Ca₄TeS₃ (No. 65); ML-r2SCAN+rVV10 and r2SCAN; highest polar longitudinal frequency 326 cm-1